Machine-learning estimates, not calculations

formula  theory  remark  work of separation (WoS) [J/m²]
orthorhombic ZrPtGe(001) on tetragonal K<sub>2</sub>HgO<sub>2</sub>(110)  surrogate r²SCAN+rVV10  this method failed a lab check: work of separation  1.43
tetragonal Zr<sub>3</sub>Ge(100) on hexagonal Re(10-10)  surrogate r²SCAN+rVV10  -  4.35
Pbam Y4C5(010) on Pm-3m Ti3AlN(110)  surrogate r²SCAN+rVV10  -  3.8
fcc Au(100) on monoclinic MoO<sub>2</sub>(010)  surrogate r²SCAN+rVV10  -  0.67